formula & functional & remark & barrier height ΦBn [eV] \\
\hline
orthorhombic Cu₃Sn (100)/monoclinic Y₂SiO₅ (111̄) interface & ML-r2SCAN+rVV10 with HSE06 band edges & this method failed a lab check & 2.8 \\
CsCl-type HoHg (100)/cubic RbHgF₃ (110) interface, fit 2 & ML-r2SCAN+rVV10 with HSE06 band edges & this method failed a lab check; 4f levels left out & 0.0 \\
hexagonal Tc (0001)/hexagonal LaSeF (101̄0) interface & ML-r2SCAN+rVV10 with HSE06 band edges & this method failed a lab check & 0.6 \\
tetragonal TaO₂ (110)/tetragonal NaMgAs (101) interface, fit 3 & ML-r2SCAN+rVV10 with HSE06 band edges & this method failed a lab check & 0.9 \\
tetragonal PdHg (110)/tetragonal Bi₂O₂Se (112) interface & ML-r2SCAN+rVV10 with HSE06 band edges & this method failed a lab check & -0.3 \\
cubic Cu₃Au (100)/cubic SrTiO₃ (100) interface & ML-r2SCAN+rVV10 with HSE06 band edges & this method failed a lab check & 0.2 \\
Pnma NiGe(001) on R-3m Bi2Te2Se(0001) & ML-r2SCAN+rVV10 with HSE06 band edges & this method failed a lab check & -0.8 \\
cubic Nb₃Pt (110)/hexagonal GaN (112̄0) interface & ML-r2SCAN+rVV10 with HSE06 band edges & this method failed a lab check & 1.0 \\
orthorhombic Pd₂B (010)/orthorhombic K₂Se₃ (110) interface & ML-r2SCAN+rVV10 with HSE06 band edges & this method failed a lab check & 0.6 \\
α-Al (111)/pyrochlore Ca₂Ta₂O₇ (100) interface & ML-r2SCAN+rVV10 with HSE06 band edges & this method failed a lab check & 1.1 \\
hexagonal Tm (101̄0)/hexagonal AlN (101̄0) interface & ML-r2SCAN+rVV10 with HSE06 band edges & this method failed a lab check; 4f levels left out & 2.3 \\
Pm-3m Sr3SnO(100) on P63mc BeO(10-10), fit 3 & ML-r2SCAN+rVV10 with HSE06 band edges & this method failed a lab check & 4.1 \\
cubic LuPd (100)/orthorhombic Ca₂Ge (001) interface & ML-r2SCAN+rVV10 with HSE06 band edges & this method failed a lab check & 0.7 \\
P63/mmc ZrNi3(10-11) on I41/amd ScVO4(101) & ML-r2SCAN+rVV10 with HSE06 band edges & this method failed a lab check & 0.3 \\
trigonal Sb₂Te (0001)/orthorhombic LaOS (201) interface & ML-r2SCAN+rVV10 with HSE06 band edges & this method failed a lab check & 1.6 \\
I4/mmm SrGa4(101) on Pnma MoO3(100) & ML-r2SCAN+rVV10 with HSE06 band edges & this method failed a lab check & 0.2 \\
tetragonal TiH₂ (101)/tetragonal ZnF₂ (100) interface, fit 4 & ML-r2SCAN+rVV10 with HSE06 band edges & this method failed a lab check & 1.2 \\
Fm-3m NbN(100) on Ia-3d Y3Al5O12(110) & ML-r2SCAN+rVV10 with HSE06 band edges & this method failed a lab check & 1.7 \\
cubic FeRh (110)/monoclinic InNbO₄ (111̄) interface & ML-r2SCAN+rVV10 with HSE06 band edges & this method failed a lab check & 1.3 \\
rhombohedral PtTe (0001)/X₁-La₂SiO₅ (100) interface & ML-r2SCAN+rVV10 with HSE06 band edges & this method failed a lab check & 4.4 \\
P-6m2 WC(11-20) on C2/c Lu2SiO5(20-1) & ML-r2SCAN+rVV10 with HSE06 band edges & this method failed a lab check & 2.3 \\
Pm-3m Sr3SnO(100) on P42/mnm CoF2(100) & ML-r2SCAN+rVV10 with HSE06 band edges & this method failed a lab check & 1.9 \\
cubic Laves phase ScNi₂ (100)/C-type Gd₂O₃ (110) interface & ML-r2SCAN+rVV10 with HSE06 band edges & this method failed a lab check; 4f levels left out & 1.1 \\
fcc Au (110)/cubic CaO (100) interface & ML-r2SCAN+rVV10 with HSE06 band edges & this method failed a lab check & 3.0 \\
orthorhombic Y₃Ge₄ (001)/perovskite PrScO₃ (101) interface, fit 3 & ML-r2SCAN+rVV10 with HSE06 band edges & this method failed a lab check; 4f levels left out & 1.9 \\
Pm-3m YMg(100) on Pmn21 Cu2MgSiS4(110) & ML-r2SCAN+rVV10 with HSE06 band edges & this method failed a lab check & 1.2 \\
Pm-3m SrHg(100) on Cmc21 Si2N2O(010) & ML-r2SCAN+rVV10 with HSE06 band edges & this method failed a lab check & 3.2 \\
hexagonal Zr (101̄0)/tetragonal SnO₂ (110) interface & ML-r2SCAN+rVV10 with HSE06 band edges & this method failed a lab check & -0.7 \\
α2-Ti₃Al (0001)/tetragonal Ba₂ZrO₄ (001) interface & ML-r2SCAN+rVV10 with HSE06 band edges & this method failed a lab check & 0.2 \\
P63/mmc AuSn(0001) on Pm-3m Sr3BiN(100), fit 2 & ML-r2SCAN+rVV10 with HSE06 band edges & this method failed a lab check & 0.7 \\
trigonal Co₂AlSi₂ (011̄1)/rhombohedral MoS₂ (0001) interface & ML-r2SCAN+rVV10 with HSE06 band edges & this method failed a lab check & 0.5 \\
P4/nmm ZrSiSe(001) on Fm-3m BaTe(100) & ML-r2SCAN+rVV10 with HSE06 band edges & this method failed a lab check & 1.9 \\